# Output of a DFT surrogate for known or invented materials (not calculations)

compound; space group; method; remark; result
wurtz-stannite Cu2MgSiS4(010)/cubic BaS(100), lattice match 2; -; ML-r2SCAN+rVV10; this method failed a lab check; W_sep 0.4 J/m2
Hf3Ir2Zn3; P-62m; ML-DFT-r2SCAN; -; incompressibility 145 GPa
interface of In0.3125Ga0.6875As0.75Sb0.25 with InP (substrate: InP(001)); -; ML-HSE06 with spin–orbit coupling; this method failed a lab check; electron barrier from the first layer into the second layer 0.2 eV
PbLa2MnO5; Pnma; ML-r2SCAN+U; -; incompressibility 97 GPa